Estimates from a network trained on simulations for real and hypothetical materials (not first-principles results)

ScSeI in bilayer form | ML-r2SCAN+rVV10 (remark: this method failed a lab check) | ideal work of separation 0.224 J/m^2
fcc Al, dilute Mn impurity | ML-r2SCAN | enthalpy of dissolution of the solute from its elemental form -0.61 eV